Surrogate-model predictions

Within ML-estimated HSE06 hybrid DFT, B on In's site next to Si on In's site in zinc-blende InP [F-43m] is found to have a binding energy of the complex ((B_In–Si_In)⁺¹ formed from B_In⁰ + Si_In⁺¹, isolated defects minus complex) of -0.09 eV.

Within estimated HSE06 hybrid DFT, the Ni_Al–W_Al center in theta-Al₂O₃ is found to have a binding energy of the complex ((Ni_Al–W_Al)⁰ formed from Ni_Al⁻¹ + W_Al⁺¹, isolated defects minus complex) of 0.61 eV.

Within estimated HSE06 hybrid DFT, In on Hf's site next to interstitial Co in HfO2 [Pca21] is found to have a binding energy of the complex ((In_Hf–Coᵢ)⁺² formed from In_Hf⁻¹ + Coᵢ⁺³, isolated defects minus complex) of 0.9 eV.

Within ML-estimated HSE06 hybrid DFT, the Fe_Al–Ge_Al center in w-AlN (remark: shallow levels aren't counted) is found to have an E_c − ε(0/−2) of 0.49 eV.

I on O's site next to Sn on Ce's site in ceria (CeO2) [Fm-3m] was studied in ML-estimated HSE06 hybrid DFT, where its binding energy of the complex ((I_O–Sn_Ce)⁺³ formed from I_O⁺³ + Sn_Ce⁰, isolated defects minus complex) equals 1.04 eV.

Cl on N's site next to Cl on N's site in wurtzite GaN [P63mc] was studied in ML-estimated HSE06 hybrid DFT (remark: shallow levels aren't counted), where its E_c − ε(+4/+2) equals 1.06 eV.

Within ML-predicted r2SCAN meta-GGA, V_Te-mediated N_Te diffusion in zinc-blende CdTe (net charge 0) is found to have a migration barrier of 1.75 eV.

O migration by the interstitial mechanism in GaAs [F-43m] (zinc-blende, charge 0) was studied in estimated HSE06 hybrid DFT, where its migration barrier equals 2.06 eV.

Interstitial carbon diffusion in zircon-type HfSiO₄ (doubly positive) was studied in estimated r2SCAN meta-GGA, where its migration barrier equals 1.69 eV.

Within estimated HSE06 hybrid DFT, Br on O's site next to interstitial Cu in α-quartz SiO2 [P3221] is found to have a binding energy of the complex (E_F at the CBM, isolated defects minus complex) of 0.02 eV.

V_C-mediated Pt_C diffusion in diamond-cubic C (net charge 0) was studied in estimated r2SCAN meta-GGA, where its migration barrier equals 8.54 eV.

Within ML-estimated r2SCAN meta-GGA, interstitial tungsten diffusion in rutile SnO₂ (net charge +4) is found to have a migration barrier of 1.48 eV.

The N_O–Zn_Ge center in quartz-type GeO₂ was studied in ML-HSE06 hybrid DFT (remark: shallow levels aren't counted), where its ε(0/−1) − E_v equals 2.94 eV.

Within ML-predicted r2SCAN meta-GGA, V_Ca-mediated Zr_Ca diffusion in fluorite-type CaF₂ (net charge 0) is found to have a migration barrier of 2.86 eV.

Interstitial silicon diffusion in zinc-blende BAs (net charge 0) was studied in estimated r2SCAN meta-GGA, where its migration barrier equals 1.19 eV.

Within ML-estimated HSE06 hybrid DFT, the B_C–Pt_Si center in 4H-SiC is found to have a binding energy of the complex ((B_C–Pt_Si)⁰ formed from B_C⁰ + Pt_Si⁰, isolated defects minus complex) of 1.67 eV.

Interstitial O next to interstitial vanadium (V, which isn't a vacancy) in diamond-cubic Ge [Fd-3m] was studied in ML-HSE06 hybrid DFT, where its binding energy of the complex (neutral pair from neutral constituents, isolated defects minus complex) equals 0.59 eV.

Within surrogate HSE06 hybrid DFT, the As_Zr–Cᵢ center in m-ZrO₂ is found to have a binding energy of the complex ((As_Zr–Cᵢ)⁻¹ formed from As_Zr⁻¹ + Cᵢ⁰, isolated defects minus complex) of 1.89 eV.

Within ML-r2SCAN meta-GGA, Ga migration by the interstitial mechanism in ZnSe [F-43m] (zinc-blende, charge -1) is found to have a migration barrier of 0.91 eV.

Within surrogate HSE06 hybrid DFT, the Li_Ga–Liᵢ center in CuAu-type In₀.₅Ga₀.₅As (ordered alloy) is found to have a binding energy of the complex (neutral pair from neutral constituents, isolated defects minus complex) of 1.32 eV.

Within ML-estimated r2SCAN meta-GGA, V_Ga-mediated Mo_Ga diffusion in zinc-blende GaSb (doubly negative) is found to have a migration barrier of 1.89 eV.

Within ML-predicted HSE06 hybrid DFT, the Naᵢ–Sᵢ center in 2H-MoS₂ is found to have a binding energy of the complex ((Naᵢ–Sᵢ)⁺¹ formed from Naᵢ⁺¹ + Sᵢ⁰, isolated defects minus complex) of 0.29 eV.

V_O-mediated I_O diffusion in tetragonal SnO (singly positive) was studied in ML-predicted r2SCAN meta-GGA, where its migration barrier equals 2.26 eV.

Within ML-estimated HSE06 hybrid DFT, the Cu_Zn–Re_Zn center in wurtzite ZnO (remark: shallow levels aren't counted) is found to have an ε(+3/+2) − E_v of 1.05 eV.